# Predictions of a model fitted to DFT for known or invented materials (not calculations)

At the ML-r2SCAN level, Al3AsPt4O8 (R-3m) shows a direction-averaged coefficient of linear thermal expansion (CLTE) at 300 K of 6 ppm/°C.
At the ML-r2SCAN, quasi-harmonic to first order level, Ba2YMg3O7 (Pmmm) shows a r²SCAN orientation-averaged coefficient of linear thermal expansion at 300 K of 13 ppm/°C.
According to ML-r2SCAN, quasi-harmonic to first order, CoGaAl2 (P63cm) has a r²SCAN orientation-averaged coefficient of linear thermal expansion at 300 K of 11 ppm/°C.
According to ML-r2SCAN, quasi-harmonic to first order, CaCo2Si2 (I4/mmm) has a r²SCAN orientation-averaged coefficient of linear thermal expansion at 300 K of 10 ppm/°C.
According to ML-r2SCAN, Ba2Sr2Sc2Ga2Ag6Se13 (P-1) has a direction-averaged coefficient of linear thermal expansion (CLTE) at 300 K of 16 ppm/°C.
At the ML-r2SCAN, quasi-harmonic to first order level, BeSiAs2 (I-42d) shows a r²SCAN orientation-averaged coefficient of linear thermal expansion at 300 K of 5 ppm/°C.
At the ML-r2SCAN, quasi-harmonic to first order level, Ca2GaC (I222) shows a r²SCAN orientation-averaged coefficient of linear thermal expansion at 300 K of 14 ppm/°C.
According to ML-r2SCAN, quasi-harmonic to first order, CaTl (Pm-3m) has a r²SCAN orientation-averaged coefficient of linear thermal expansion at 300 K of 23 ppm/°C.
At the ML-r2SCAN, quasi-harmonic to first order level, ZnPr2O4 (Fd-3m) shows a r²SCAN orientation-averaged coefficient of linear thermal expansion at 300 K of 9 ppm/°C.
At the ML-r2SCAN, quasi-harmonic to first order level, ScSnSbO6 (Cmmm) shows a r²SCAN orientation-averaged coefficient of linear thermal expansion at 300 K of 4 ppm/°C.
According to ML-r2SCAN, quasi-harmonic to first order, Ca3Th3V3N11 (C2) has a r²SCAN orientation-averaged coefficient of linear thermal expansion at 300 K of 9 ppm/°C.
At the ML-r2SCAN, quasi-harmonic to first order level, TeTaC2 (R-3m) shows a r²SCAN orientation-averaged coefficient of linear thermal expansion at 300 K of 10 ppm/°C.
At the ML-r2SCAN, quasi-harmonic to first order level, Ta4Te2C (Fd-3m) shows a r²SCAN orientation-averaged coefficient of linear thermal expansion at 300 K of 7 ppm/°C.
At the ML-r2SCAN level, Ge2Si (Cmcm) shows a direction-averaged coefficient of linear thermal expansion (CLTE) at 300 K of 5 ppm/°C.
At the ML-r2SCAN, quasi-harmonic to first order level, Lu2Zn2O5 (Pca21) shows a r²SCAN orientation-averaged coefficient of linear thermal expansion at 300 K of 6 ppm/°C.
According to ML-r2SCAN, Ti7VN8 (Fm-3m) has a direction-averaged coefficient of linear thermal expansion (CLTE) at 300 K of 7 ppm/°C.
At the ML-r2SCAN level, Lu2IrO6 (P-42m) shows a direction-averaged coefficient of linear thermal expansion (CLTE) at 300 K of 5 ppm/°C.
At the ML-r2SCAN level, Gd2TaWCl3O7 (C2/c) shows a direction-averaged coefficient of linear thermal expansion (CLTE) at 300 K of 9 ppm/°C.
At the ML-r2SCAN, quasi-harmonic to first order level, KCa4CuRhF14 (I4/mmm) shows a r²SCAN orientation-averaged coefficient of linear thermal expansion at 300 K of 19 ppm/°C.
At the ML-r2SCAN level, DyAu3Al7 (R-3c) shows a direction-averaged coefficient of linear thermal expansion (CLTE) at 300 K of 10 ppm/°C.
At the ML-r2SCAN, quasi-harmonic to first order level, Ba2MgAg4Ga3 (Cmm2) shows a r²SCAN orientation-averaged coefficient of linear thermal expansion at 300 K of 19 ppm/°C.
At the ML-r2SCAN level, Mo3Al (Pm-3n) shows a direction-averaged coefficient of linear thermal expansion (CLTE) at 300 K of 6 ppm/°C.
According to ML-r2SCAN, YOF (P21/c) has a direction-averaged coefficient of linear thermal expansion (CLTE) at 300 K of 8 ppm/°C.
According to ML-r2SCAN, quasi-harmonic to first order, Rb3NbO4 (I-42m) has a r²SCAN orientation-averaged coefficient of linear thermal expansion at 300 K of 18 ppm/°C.
According to ML-r2SCAN, PbZrO3 (Amm2) has a direction-averaged coefficient of linear thermal expansion (CLTE) at 300 K of 5 ppm/°C.
According to ML-r2SCAN, quasi-harmonic to first order, Zr2HfN3 (I4/mmm) has a r²SCAN orientation-averaged coefficient of linear thermal expansion at 300 K of 7 ppm/°C.
At the ML-r2SCAN, quasi-harmonic to first order level, CaAcReO6 (P-3m1) shows a r²SCAN orientation-averaged coefficient of linear thermal expansion at 300 K of 9 ppm/°C.
According to ML-r2SCAN, quasi-harmonic to first order, ZrCu2Zn3 (P4/mmm) has a r²SCAN orientation-averaged coefficient of linear thermal expansion at 300 K of 15 ppm/°C.
At the ML-r2SCAN level, TiIr3 (Pm-3m) shows a direction-averaged coefficient of linear thermal expansion (CLTE) at 300 K of 7 ppm/°C.
At the ML-r2SCAN, quasi-harmonic to first order level, CrFeSi2 (P21) shows a r²SCAN orientation-averaged coefficient of linear thermal expansion at 300 K of 10 ppm/°C.
At the ML-r2SCAN level, Ti3HfC4 (Pm-3m) shows a direction-averaged coefficient of linear thermal expansion (CLTE) at 300 K of 6 ppm/°C.
According to ML-r2SCAN, Y4Mg3Si4 (R3m) has a direction-averaged coefficient of linear thermal expansion (CLTE) at 300 K of 12 ppm/°C.